Machine-learning estimates, not calculations

Task: estimate the ML-estimated r2SCAN+rVV10 result for hexagonal Hf (0001) deposited on cubic LaSb (100).
Answer: work of separation 2 J/m²

Task: estimate the ML-estimated r2SCAN+rVV10 result for tetragonal Ta₂Si (101) deposited on tetragonal Cu₂ZnGeSe₄ (101) (remark: this method failed a lab check: work of separation).
Answer: work of separation 2.4 J/m²

Task: estimate the ML-estimated r2SCAN+rVV10 result for cubic Nb₃Sn (100) deposited on tetragonal AlGaAs₂ (100) [zincblende (110)] (remark: this method failed a lab check: work of separation).
Answer: work of separation 2.2 J/m²

Task: estimate the ML-estimated r2SCAN+rVV10 result for Cmcm CaTi2O4(001) on P63mc MgTe(10-10) (remark: this method failed a lab check: work of separation).
Answer: work of separation 0.9 J/m²

Task: estimate the ML-estimated r2SCAN+rVV10 result for hexagonal Hf₅Ge₃ (10-10) deposited on orthorhombic TaB (010).
Answer: work of separation 4.9 J/m²

Q: What does ML-estimated r2SCAN+rVV10 give for hexagonal Ti₂AlC (0001) deposited on hexagonal CdS (0001)A (remark: this method failed a lab check: work of separation)?
A: The work of separation is 3.6 J/m².

Q: What does ML-estimated r2SCAN+rVV10 give for cubic TmAu (111) deposited on orthorhombic Ni₃B (010)?
A: The work of separation is 3.8 J/m².

Task: estimate the ML-estimated r2SCAN+rVV10 result for tetragonal AuBr (001) deposited on hexagonal AgCoO₂ (10-10).
Answer: work of separation 0.3 J/m²

Q: What does ML-estimated r2SCAN+rVV10 give for cubic NbN (100) deposited on monoclinic GdNbO₄ (110) (remark: this method failed a lab check: work of separation)?
A: The work of separation is 1.4 J/m².

Q: What does ML-estimated r2SCAN+rVV10 give for orthorhombic Mo₂C (010) deposited on tetragonal CdAs₂ (100) (remark: this method failed a lab check: work of separation)?
A: The work of separation is 2.4 J/m².

Q: What does ML-estimated r2SCAN+rVV10 give for hexagonal MnBi (10-10) deposited on tetragonal Ti₄O₅ (101)?
A: The work of separation is 1.9 J/m².

Task: estimate the ML-estimated r2SCAN+rVV10 result for orthorhombic V₆Si₅ (010) deposited on cubic Ag₂O (100) (remark: this method failed a lab check: work of separation).
Answer: work of separation 3.9 J/m²